Task: estimate the ML-r²SCAN result for amorphous Fe56B40Zr4 (remark: a learned potential made the glass; the modulus is about 15% above a fully relaxed glass's).
Answer: Young's modulus E 220 GPa

Task: estimate the ML-r2SCAN+rVV10 result for amorphous Ga30Te54S16 (remark: a learned potential made the glass).
Answer: Young's modulus E 26.1 GPa

Task: estimate the ML-r2SCAN+rVV10 result for amorphous W45La35Y20 oxide (remark: a learned potential made the glass).
Answer: Young's modulus E 60 GPa

Task: estimate the ML-r2SCAN+rVV10 result for amorphous Ta2O5-Al2O3 (molar ratio 86:14) (remark: a learned potential made the glass).
Answer: Young's modulus E 92 GPa

Q: What does ML-r2SCAN+rVV10 give for amorphous Se74Fe26 (2.521 g/cc) (remark: a learned potential made the glass)?
A: The Young's modulus E is 36.8 GPa.

Q: What does ML-r2SCAN+rVV10 give for amorphous La2O3–ZrO2–Ta2O5 (57.5 mol% La2O3, 33.3 mol% ZrO2, 9.2 mol% Ta2O5) (remark: a learned potential made the glass)?
A: The Young's modulus E is 91 GPa.

Task: estimate the ML-r2SCAN+rVV10 result for amorphous Al79Ge15Ti6 oxide (remark: a learned potential made the glass).
Answer: Young's modulus E 147 GPa

Q: What does ML-r2SCAN+rVV10 give for amorphous Hf52Al28La20 oxide (remark: a learned potential made the glass)?
A: The Young's modulus E is 127 GPa.

Task: estimate the ML-r2SCAN+rVV10 result for amorphous C10Sb90 (2.266 g/cc) (remark: a learned potential made the glass).
Answer: Young's modulus E 45.7 GPa

Task: estimate the ML-r2SCAN+rVV10 result for amorphous Ti31Fe30La20Nb19 oxide (remark: a learned potential made the glass).
Answer: Young's modulus E 95 GPa

Q: What does ML-r²SCAN give for amorphous W67B13Mg20 (remark: a learned potential made the glass; the modulus is about 15% above a fully relaxed glass's)?
A: The Young's modulus E is 165 GPa.

Task: estimate the ML-r2SCAN+rVV10 result for amorphous Zr73Y17Al10 oxynitride with 40% N (remark: a learned potential made the glass).
Answer: Young's modulus E 141 GPa

Q: What does ML-r2SCAN+rVV10 give for amorphous ZnO–SnO2–Ga2O3 (61.2 mol% ZnO, 29.5 mol% SnO2, 9.3 mol% Ga2O3) (remark: a learned potential made the glass)?
A: The Young's modulus E is 109 GPa.

Task: estimate the ML-r2SCAN+rVV10 result for amorphous Ge18S77Se5 (remark: a learned potential made the glass).
Answer: Young's modulus E 11.0 GPa

Q: What does ML-r2SCAN+rVV10 give for amorphous Se84Ga11As5 (remark: a learned potential made the glass)?
A: The Young's modulus E is 15.5 GPa.

Q: What does ML-r2SCAN+rVV10 give for amorphous La2O3–HfO2–ZrO2 (43.9 mol% La2O3, 48.9 mol% HfO2, 7.2 mol% ZrO2) (remark: a learned potential made the glass)?
A: The Young's modulus E is 97 GPa.

Q: What does ML-r²SCAN give for amorphous Fe80B14Y6 (remark: a learned potential made the glass; the modulus is about 15% above a fully relaxed glass's)?
A: The Young's modulus E is 136 GPa.

Task: estimate the ML-r2SCAN+rVV10 result for amorphous C54Si38H8 at 2.672 g/cm³ (remark: a learned potential made the glass).
Answer: Young's modulus E 269 GPa

Q: What does ML-r2SCAN+rVV10 give for amorphous Y71Si29 oxynitride with 23% N (remark: a learned potential made the glass)?
A: The Young's modulus E is 111 GPa.

Task: estimate the ML-r2SCAN+rVV10 result for amorphous Zr5S95 (remark: a learned potential made the glass).
Answer: Young's modulus E 11.2 GPa

Task: estimate the ML-r2SCAN+rVV10 result for amorphous Zr43Ti32Ge25 oxide (remark: a learned potential made the glass).
Answer: Young's modulus E 112 GPa

Q: What does ML-r2SCAN+rVV10 give for amorphous TiO2–WO3–ZnO (68 mol% TiO2, 19 mol% WO3, 13 mol% ZnO) (remark: a learned potential made the glass)?
A: The Young's modulus E is 92 GPa.

Q: What does ML-r2SCAN+rVV10 give for amorphous Si72Li28 oxynitride with 83% N (remark: a learned potential made the glass)?
A: The Young's modulus E is 190 GPa.

Task: estimate the ML-r2SCAN+rVV10 result for amorphous Si47Se37Ge16 (remark: a learned potential made the glass).
Answer: Young's modulus E 50.4 GPa